"SnAg","ML-estimated average volume per atom","22.0 Å³ per atom"